Learned estimates of DFT results for possibly hypothetical materials (not calculations):

Calculations on trigonal BaZrTeSe6 in P-31c, No. 163 with ML-DFT-r2SCAN yield an electron effective mass of 0.79 mₑ.

Calculations on trigonal Rb2GdYTe4 in P-3m1, No. 164 with ML-r²SCAN+rVV10 and PBEsol+U yield an ε(0) of 12.3.

With ML-DFT-r2SCAN, we obtain for a dilute Sn solute in Au in Fm-3m a solution energy relative to the elemental solute of 0.10 eV.

With ML-DFT-r2SCAN, we obtain for monoclinic Ti7WO16 in C2/c, No. 15 a compression modulus of 225 GPa.

Calculations on monoclinic C5H8NO4Tl(10-2) in P21, No. 4 (from the bulk band edges) with ML-DFT-r2SCAN yield an ionisation energy of 5.78 eV.

With ML-r²SCAN+rVV10 with HSE06 band edges, we obtain for a ZrS(001) [P4/nmm]/ZnAs(001) [Pbca] Schottky contact (remark: this method failed a lab check) an n-type barrier height of 0.50 eV.

Calculations on rhombohedral La3Y3MgS8 in R-3m, No. 166 with ML-DFT-r2SCAN yield a Drude plasma frequency of 3.74 eV.

With ML-DFT-r2SCAN, we obtain for Na2Ag2ZnF6 in C2/m a hole mass of 5.5 mₑ.